These calculated values have been blurred a little, so none is exact

Within approximate HSE06, S on Ge's site next to interstitial O in diamond-cubic Ge (Fd-3m) is found to have a transition level ε(2+/1+) measured from the VBM of 0.29 eV.
Within approximate HSE06, Zr-site Si paired with Zr-site Si in m-ZrO2 is found to have a transition level ε(1+/0) measured from the VBM of 0.67 eV.